Estimates, from a fitted model

Columns: ML-estimated Debye θ [kelvin]; ML-estimated incompressibility [GPa]; ML-estimated thermal conductivity [W/(cm K)]; ML-estimated volume per atom [Å³]
Au₂YSi₂ (I4/mmm) is 283 123 0.295 18.04
Ga₅B₃O₁₂ (Ia3̄d) is 638 177 0.071 9.35
Ir₂NiP₂ is 310 237 0.150 13.34
Ru₇P₃ is 353 257 0.056 13.21
Ag₂SnSrS₄ is 196 40.4 0.0063 23.6
Ni₀.₃Au₀.₇ is 212 173 0.92 15.07
Sn₃RhLa₅ is 194 55 0.0092 30.0
DyGe₂Pd₅ is 242 141 0.095 16.33